Surrogate-model predictions

Task: estimate the ML-predicted HSE06 result for P on Hf's site next to a vacancy of Hf in polar orthorhombic HfO2.
Answer: binding energy of the -7 complex -0.89 eV

Task: estimate the ML-HSE06 result for the Sc_Si-Ti_C complex in 3C-SiC (remark: shallow levels aren't counted).
Answer: ε(+2/+1) − E_V 0.16 eV